crystal	space group	system	theory	remark	(+1/0) CTL above the VBM [eV]
MgBe3Zn9Se13	C2	Se on Zn's site	ML-DD-RSH-CAM	further charges may be stable	0.90
monoclinic LaBO3	P21/m, No. 11	zirconium substitutional on lanthanum (ZrLa)	ML-r2SCAN with HSE06 band edges	further charges may be stable	4.87
triclinic As2SeS2	P-1, No. 2	arsenic-on-sulfur antisite defect (AsS)	ML-hybrid DFT (HSE06)	further charges may be stable	0.54
Bi7AlP8	F-43m	P on Al's site	ML-r2SCAN+rVV10 with HSE06 band edges	further charges may be stable	0.44
monoclinic Ag2In2Te3S	C2, No. 5	lanthanum substitutional on indium (LaIn)	ML-DD-RSH-CAM	further charges may be stable	0.07
As2Se3	P21/c	F on Se's site	ML-DD-RSH-CAM	further charges may be stable	1.14
La2Zr2O7 pyrochlore	-	native oxygen interstitial (O_i)	ML-r2SCAN with HSE06 band edges	further charges may be stable	0.85
monoclinic Ga3AlN4	Cm, No. 8	titanium substitutional on aluminum (TiAl)	ML-r2SCAN with HSE06 band edges	further charges may be stable	3.21
tetragonal Ag2MgPbS4	I-4, No. 82	thallium substitutional on lead (TlPb)	ML-hybrid DFT (HSE06)	further charges may be stable	0.18
ThNI	P4/nmm	Y on Th's site	ML-r2SCAN+rVV10 with HSE06 band edges	further charges may be stable	0.32
monoclinic NaSi	C2/c, No. 15	boron substitutional on silicon (BSi)	ML-hybrid DFT (HSE06)	further charges may be stable	0.24
BaSi(PO4)2	C2/m	Nb on Si's site	ML-hybrid DFT (HSE06)	further charges may be stable	3.39
rhombohedral Be4Mo2CN4	R3m, No. 160	sulfur substitutional on nitrogen (SN)	ML-hybrid DFT (HSE06)	further charges may be stable	1.63
Mg2GeS4	Pnma	S vacancy	ML-DD-RSH-CAM	further charges may be stable	1.66
trigonal Ca4NH5	P3m1, No. 156	hydrogen vacancy (VH)	ML-hybrid DFT (HSE06)	further charges may be stable	1.96
tetragonal BaPt2S3	P41212, No. 92	lanthanum substitutional on barium (LaBa)	ML-DD-RSH-CAM	further charges may be stable	2.33
tetragonal S4N4	I-42m, No. 121	native sulfur interstitial (S_i)	ML-DD-RSH-CAM	further charges may be stable	1.47
tetragonal SrHfN2	P4/nmm, No. 129	hafnium vacancy (VHf)	ML-hybrid DFT (HSE06)	further charges may be stable	1.00
orthorhombic Sr2ZrO4	Fddd, No. 70	zirconium vacancy (VZr)	ML-hybrid DFT (HSE06)	further charges may be stable	1.58
Hg2CdTe2Se	P4/m	P on Se's site	ML-r2SCAN+rVV10 with HSE06 band edges	further charges may be stable	0.10
cubic Ba2YSbO6	Fm-3m, No. 225	germanium substitutional on oxygen (GeO)	ML-hybrid DFT (HSE06)	further charges may be stable	2.96
SrAl2S4	Fddd	Y on Sr's site	ML-hybrid DFT (HSE06)	further charges may be stable	3.64
triclinic Ag2Mo2O7	-	native silver interstitial (Ag_i)	ML-r2SCAN with HSE06 band edges	further charges may be stable	2.61
monoclinic CsCuFe2Se3S	P21/m, No. 11	native selenium interstitial (Se_i)	ML-r2SCAN with HSE06 band edges	further charges may be stable	0.25
orthorhombic Li4GeO4	Cmcm, No. 63	chlorine substitutional on oxygen (ClO)	ML-hybrid DFT (HSE06)	further charges may be stable	4.63
monoclinic Bi6ZnO7(PO4)2	C2, No. 5	magnesium substitutional on zinc (MgZn)	ML-r2SCAN with HSE06 band edges	further charges may be stable	0.62
beta-ZrNI	-	tungsten substitutional on zirconium (WZr)	ML-hybrid DFT (HSE06)	further charges may be stable	1.21
rhombohedral ScIn31O48	R3, No. 146	oxygen vacancy (VO)	ML-hybrid DFT (HSE06)	further charges may be stable	2.70
SrGa2O4	P21/m	interstitial Sr	ML-hybrid DFT (HSE06)	further charges may be stable	4.88
orthorhombic Hg2ZnS3	Cmc21, No. 36	nickel substitutional on zinc (NiZn)	ML-r2SCAN with HSE06 band edges	further charges may be stable	0.39
monoclinic ScAsO4	P2/c, No. 13	aluminum substitutional on scandium (AlSc)	ML-r2SCAN with HSE06 band edges	further charges may be stable	0.83
triclinic Al17O21N3	P1, No. 1	fluorine substitutional on oxygen (FO)	ML-r2SCAN with HSE06 band edges	further charges may be stable	5.43